Estimated by a model fitted to DFT

Compound & Functional & Remark & Result \\
\hline
hexagonal WC(10$\bar{1}$1)/orthorhombic PbCl$_2$(101) stack & ML-predicted r2SCAN+rVV10 & this method failed a lab check: work of separation & separation work 1.55 J/m² \\
cubic Sc$_3$InN(111)/bcc Ta(100) stack & ML-predicted r2SCAN+rVV10 & - & separation work 3.09 J/m² \\
hexagonal WC(10$\bar{1}$0)/L21 Co$_2$MnAl(110) stack & ML-predicted r2SCAN+rVV10 & - & separation work 4.58 J/m² \\
Fm-3m Rh2P(111) on Fm-3m Ag(111) & ML-predicted r2SCAN+rVV10 & - & separation work 2.2 J/m² \\
orthorhombic Ca$_2$Ga$_2$O$_5$(110)/monoclinic SrAl$_4$O$_7$(110) stack & ML-predicted r2SCAN+rVV10 & - & separation work 2.06 J/m² \\
Pm-3m Ti3AlC(110) on Pm-3m Ni3Ge(100) & ML-predicted r2SCAN+rVV10 & - & separation work 5.38 J/m² \\
hexagonal VB$_2$(10$\bar{1}$1)/monoclinic As$_2$Te$_3$(100) stack & ML-predicted r2SCAN+rVV10 & this method failed a lab check: work of separation & separation work 0.63 J/m² \\
tetragonal Sn(101)/xenotime TbPO$_4$(100) stack & ML-predicted r2SCAN+rVV10 & this method failed a lab check: work of separation & separation work 0.46 J/m² \\
P63/mmc Ti(0001) on Fm-3m PbS(111) & ML-predicted r2SCAN+rVV10 & this method failed a lab check: work of separation & separation work 3.01 J/m² \\
La(001) coating on sinoite-structured Si$_2$N$_2$O(010) & ML-predicted r2SCAN+rVV10 & this method failed its lab check & ideal work of separation (W$_{sep}$) 2.66 J/m² \\
Be(0001) coating on scheelite-structured CaWO$_4$(112) & ML-predicted r2SCAN+rVV10 & this method failed a lab check: a work of adhesion's change between two substrates & ideal work of separation (W$_{sep}$) 0.7 J/m² \\
P-6m2 WC(10-11) on Fm-3m CoSi2(110) & ML-predicted r2SCAN+rVV10 & - & separation work 4.12 J/m² \\
rhombohedral NaYS$_2$(0001)/rhombohedral Th$_3$N$_4$(0001) stack & ML-predicted r2SCAN+rVV10 & - & separation work 0.55 J/m² \\
L21 Co$_2$FeAl(110)/antiperovskite Ti$_3$AlN(100) stack & ML-predicted r2SCAN+rVV10 & - & separation work 3.71 J/m² \\
fcc Ag(100)/hexagonal PtSn(10$\bar{1}$0) stack & ML-predicted r2SCAN+rVV10 & - & separation work 1.63 J/m² \\
hexagonal PdTe(0001)/monoclinic TaSb$_2$(001) stack & ML-predicted r2SCAN+rVV10 & - & separation work 2.63 J/m² \\
P63/mmc AuSn(0001) on P-6m2 GaSe(0001) & ML-predicted r2SCAN+rVV10 & this method failed a lab check: work of separation & separation work 0.42 J/m² \\
Pm-3m Pd3Sn(111) on R-3c AlF3(0001) & ML-predicted r2SCAN+rVV10 & this method failed a lab check: work of separation & separation work 0.38 J/m² \\
orthorhombic BaPd(010)/emplectite BiCuS$_2$(001) stack & ML-predicted r2SCAN+rVV10 & this method failed a lab check: work of separation & separation work 1.33 J/m² \\
Fm-3m AcH2(111) on Cmcm TiSi2(010) & ML-predicted r2SCAN+rVV10 & - & separation work 2.1 J/m² \\
AgMg(110) coating on VSi-terminated A15-structured V$_3$Si(001) & ML-predicted r2SCAN+rVV10 & this method has passed no lab check, and failed one on pairs that react & ideal work of separation (W$_{sep}$) 2.58 J/m² \\
L21 Co$_2$FeAl(110)/tetragonal Mo$_5$Si$_3$(110) stack & ML-predicted r2SCAN+rVV10 & - & separation work 4.14 J/m² \\
hexagonal AlN(10$\bar{1}$0)/monoclinic MgV$_2$O$_6$(001) stack & ML-predicted r2SCAN+rVV10 & - & separation work 1.65 J/m² \\
AlB2-type YSi$_2$(10$\bar{1}$0)/hexagonal LiPd(10$\bar{1}$0) stack & ML-predicted r2SCAN+rVV10 & - & separation work 3.2 J/m² \\